Learned estimates of DFT results for materials that may not exist:

ML-DFT (r2SCAN) run on Si17.3Sc16.9Ti3.4O53.7N8.7 glass (remark: a learned potential made the glass) finished: form. energy = -3.0 eV/atom
ML-DFT (r2SCAN) run on Hf-Ba-O glass (cation ratio Hf:Ba = 67:33) (remark: a learned potential made the glass) finished: ε(0) = 16
an ML model of a dielectric-dependent hybrid + SOC run on PbZr0.25Sn0.75O3/Ba0.5Pb0.5ZrO3 on Ba0.5Sr0.5HfO3(001) (remark: this method failed a lab check) finished: valence band offset of PbZr0.25Sn0.75O3 with respect to Ba0.5Pb0.5ZrO3 = 0.0 eV
ML-r²SCAN+rVV10 with HSE06 band edges run on Sb(0001) on top of ZnF2(100) (rutile structure) finished: Schottky barrier height for electrons = 0.6 eV
ML-r²SCAN+rVV10 with HSE06 band edges run on trigonal BaMg2Bi2(0001)/trigonal ZrS2(0001) interface finished: valence band offset of BaMg2Bi2 with respect to ZrS2 = 1.8 eV
ML-hybrid DFT (HSE06) run on orthorhombic copper scandium sulfide (CuScS3) (No. 63) finished: estimated band-gap energy = 0.1 eV
ML-DFT (r2SCAN) run on CaSiAs2 (I-42d), (110) surface finished: ionization potential (IP) = 4.5 eV
ML-r²SCAN+rVV10 with HSE06 band edges run on trigonal GeSe2 (No. 164), point defect Sb_Ge (remark: further charges may be stable) finished: (1+/0) charge transition level above the VBM = 0.6 eV